Estimated by a model fitted to DFT

| compound | system | theory | result |
|---|---|---|---|
| zinc-blende GaSb | pair made of sulfur replacing antimony and titanium replacing gallium | ML-predicted HSE | binding energy of the complex (S_Sb′ + Ti_Ga^• → (S_Sb–Ti_Ga)^×, positive means attraction) 0.68 eV |
| ZB InP | pair made of carbon replacing phosphorus and a carbon interstitial defect | ML-predicted HSE | binding energy of the complex (neutral pair from neutral constituents, positive means attraction) 2.28 eV |